Surrogate-model predictions

WC(101̄1) on an AgCoO₂(0001) substrate by ML-estimated r2SCAN+rVV10 (remark: this method failed a lab check: work of separation) => work of separation 2.3 J/m²
AlInP₂(100) [zincblende (110)] on a trigonal Si₃N₄(101̄0) substrate by ML-estimated r2SCAN+rVV10 => work of separation 2.14 J/m²
Y₂C(0001) on a HfSi₂(010) substrate by ML-estimated r2SCAN+rVV10 => work of separation 3.46 J/m²
TiAl(001) on a BaNb₂O₆(021) substrate by ML-estimated r2SCAN+rVV10 (remark: this method failed a lab check: work of separation) => work of separation 1.41 J/m²
AlN(0001)A on a TcP₃(100) substrate by ML-estimated r2SCAN+rVV10 => work of separation 3.57 J/m²
Ta₂GaC(0001) on a trigonal La₂O₃(0001) substrate by ML-estimated r2SCAN+rVV10 (remark: this method failed a lab check: work of separation) => work of separation 1.84 J/m²
Cu(100) on a NbRh₃(110) substrate by ML-estimated r2SCAN+rVV10 => work of separation 3.52 J/m²
Sn(100) on LaGaO3(100) (orthorhombic perovskite structure) by ML-estimated r2SCAN+rVV10 (remark: this method failed a lab check: a work of adhesion's change between two substrates) => work of separation 0.8 J/m²
Ni(001) on MoSi-ended Mo3Si(001) (A15 structure) by ML-estimated r2SCAN+rVV10 (remark: this method has passed no lab check, and failed one on pairs that react) => work of separation 4.64 J/m²
BaH₂(001) on an Ag₂BaSnS₄(010) substrate by ML-estimated r2SCAN+rVV10 => work of separation 0.58 J/m²
Al(111) on a NiB(110) substrate by ML-estimated r2SCAN+rVV10 => work of separation 3.1 J/m²
BaPd(010) on a NbSe₂(0001) substrate by ML-estimated r2SCAN+rVV10 => work of separation 1.43 J/m²
SrSn(010) on an In(101) substrate by ML-estimated r2SCAN+rVV10 => work of separation 0.96 J/m²
CoPt(100) on a Hf₅Ge₃(101̄0) substrate by ML-estimated r2SCAN+rVV10 => work of separation 4.74 J/m²
PdHg(101) on a TiSi(110) substrate by ML-estimated r2SCAN+rVV10 => work of separation 2.28 J/m²
A15 W(111) on an YGa₂(0001) substrate by ML-estimated r2SCAN+rVV10 => work of separation 4.32 J/m²